1. amorphous hafnium strontium titanium oxide (Sr/(Hf+Sr+Ti) = 0.1, Ti/(Hf+Sr+Ti) = 0.05): ML-r2SCAN+rVV10 (remark: a learned potential made the glass) ΔE_f -3.70 eV/atom
2. 1L-Sb2Te3 supported on NiSi2(111): ML-r2SCAN+rVV10 with HSE06 band edges (remark: this method failed a lab check) barrier height Φ_Bn -0.16 eV
3. U2CoKS4 in Cmcm: ML-r2SCAN meta-GGA plasma frequency ω_p 1.04 eV
4. Ru4Zn5 in I4/mmm: ML-r2SCAN meta-GGA plasma frequency ω_p 3.48 eV
5. Ag2ZnSnTe3Se in Cm, (010) surface: ML-r2SCAN meta-GGA DFT-r2SCAN OH adsorption energy 0.47 eV
6. amorphous SiO2/HfO2 interface modified by an oxide layer of 75 at.% Ce and 25 at.% Y on a cation basis: ML-r2SCAN meta-GGA (remark: a learned potential made the glass; this method failed a lab check; the HfO2 is largely crystalline) threshold voltage shift -0.459 V
7. amorphous SiO2/HfO2 interface modified by an oxide layer of 75 at.% Pm and 25 at.% Sr on a cation basis: ML-r2SCAN meta-GGA (remark: a learned potential made the glass; this method failed a lab check; the HfO2 is largely crystalline) threshold voltage shift -0.748 V
8. SnCu3BiS4 in P3m1: ML-HSE06 hybrid DFT predicted energy gap 0.44 eV